CsK₂ScP₂O₈ in P3̄m1 | ML-r2SCAN+rVV10 | effective mass of a hole (m*h): 3.8 mₑ
B₁₈H₁₄N₂ in Pc | ML-r2SCAN+rVV10 | effective mass of a hole (m*h): 7.2 mₑ
B₁₂H₁₆Cl₂O₃S in P1̄ | ML-r2SCAN+rVV10 | effective mass of a hole (m*h): 14.8 mₑ
Mn₃Cs₂Cl₈ in C2/m | ML-r2SCAN+U+rVV10 | effective mass of a hole (m*h): 12.2 mₑ
TcRe₃Cu₈Br₂₄ in P2₁/c | ML-r2SCAN+rVV10 | effective mass of a hole (m*h): 7.7 mₑ
Nb₂TaCs₃O₆F₆ in Pc | ML-r2SCAN | effective mass of a hole (m*h): 3.7 mₑ
C₁₂H₈Cl₂N₂Pb in C2/c | ML-r2SCAN+rVV10 | effective mass of a hole (m*h): 3.3 mₑ
CsSrSbO3 in P213 | ML-r2SCAN | effective mass of a hole (m*h): 6.8 mₑ
CrK₂I₄ in Fm3̄m | ML-r2SCAN+U+rVV10 | effective mass of a hole (m*h): 2.57 mₑ
C₈H₂₀I₄N₂Pb in P2₁/c | ML-r2SCAN+rVV10 | effective mass of a hole (m*h): 0.49 mₑ
SnHg₄S₆ in Cc | ML-r2SCAN+rVV10 | effective mass of a hole (m*h): 1.07 mₑ
Ni2Ga2O5 in P-1 | ML-r2SCAN+U | effective mass of a hole (m*h): 5.1 mₑ
UY₂CeLi₄O₁₀ in P1̄ | ML-r2SCAN | effective mass of a hole (m*h): 3.16 mₑ
AgH₂F₃ in C2/c | ML-r2SCAN | effective mass of a hole (m*h): 9.4 mₑ
PbRbCl₃ in Pm3̄m | ML-r2SCAN+rVV10 | effective mass of a hole (m*h): 0.224 mₑ
CdAgCl₃ in C2/m | ML-r2SCAN+rVV10 | effective mass of a hole (m*h): 2.77 mₑ
Rb2Cu2TiTe4 in P-4m2 | ML-r2SCAN+rVV10 | effective mass of a hole (m*h): 0.77 mₑ
ScLaGeCl₂ in P3m1 | ML-r2SCAN+rVV10 | effective mass of a hole (m*h): 1.71 mₑ
NpLiCs₂Se₄ in P2/m | ML-r2SCAN+rVV10 | effective mass of a hole (m*h): 2.32 mₑ
Mn3Cr2GeP2O12 in P-3m1 | ML-r2SCAN+U | effective mass of a hole (m*h): 8.3 mₑ
NiBa₄O₆ in R3̄c | ML-r2SCAN+U | effective mass of a hole (m*h): 2.37 mₑ
Au₂RaS₂ in P6̄ | ML-r2SCAN | effective mass of a hole (m*h): 1.06 mₑ
Rb2AgGe2F9 in R3m | ML-r2SCAN | effective mass of a hole (m*h): 9.2 mₑ
WLaBa₂O₆ in P2₁/c | ML-r2SCAN+U | effective mass of a hole (m*h): 4.3 mₑ
La2Sm4Se2O7 in P4/nmm | ML-r2SCAN+rVV10 | effective mass of a hole (m*h): 0.97 mₑ
Re₂CaGeSeO₁₃ in Cmm2 | ML-r2SCAN | effective mass of a hole (m*h): 5.8 mₑ
H₂₃C₁₉S₂Cl₅ in P1 | ML-r2SCAN+rVV10 | effective mass of a hole (m*h): 9.9 mₑ
Mo₅Hg₂O₁₆ in P2/c | ML-r2SCAN | effective mass of a hole (m*h): 3.16 mₑ
Ce₂Fr₃Cl₉ in P3̄m1 | ML-r2SCAN+rVV10 | effective mass of a hole (m*h): 48 mₑ
Ba₃H₂As₄O₁₄ in C2/c | ML-r2SCAN | effective mass of a hole (m*h): 16.7 mₑ
PbY₄SrSe₈O₂₄ in P2₁/m | ML-r2SCAN | effective mass of a hole (m*h): 5.9 mₑ
BaTlSeBr in R3̄m | ML-r2SCAN+rVV10 | effective mass of a hole (m*h): 1.64 mₑ